Neural-network predictions for known or invented materials.

formula & space group & theory & remark & result \\
\hline
GaHf2NTe2 & P-3m1, no. 164 & ML-r²SCAN & - & bulk modulus B_0 49 GPa \\
β-Al0.75In0.5Ga0.75O3/β-AlIn0.5Ga0.5O3 heterojunction on β-Al0.25In0.25Ga1.5O3(−201) & - & an ML model of a dielectric-dependent hybrid + SOC & this method failed a lab check & hole barrier from β-Al0.75In0.5Ga0.75O3 into β-AlIn0.5Ga0.5O3 0.1 eV \\